Machine-learning estimates, not calculations

ML-r²SCAN+rVV10 gives a ScNi₂(111)/NbPd₃(112) junction a work of separation of 4.2 J/m².
ML-r²SCAN+rVV10 gives a trivanadium silicide (110)/bismuth dioxide (111) junction (remark: this method failed a lab check: work of separation) a work of separation of 6.9 J/m².
ML-r²SCAN+rVV10 gives P4/mmm NbIr(101) on P6222 NbGe2(0001) a work of separation of 4.4 J/m².
ML-r²SCAN+rVV10 gives a thallium indium diselenide (100)/gallium arsenide (111)A junction a work of separation of 0.5 J/m².
ML-r²SCAN+rVV10 predicts that P4/mmm MnIr(110) on C2/m Zn2V2O7(111) (remark: this method failed a lab check: work of separation) has a work of separation of 2.1 J/m².
ML-r²SCAN+rVV10 gives a tantalum iridium telluride (001)/tantalum dioxide (100) junction a work of separation of 0.3 J/m².
ML-r²SCAN+rVV10 gives a PtSb(101̄1)/zirconium trialuminide (001) junction a work of separation of 3.4 J/m².
ML-r²SCAN+rVV10 predicts that a dicobalt boride (211)/titanium disilicide (010) [Cmcm] junction has a work of separation of 4.2 J/m².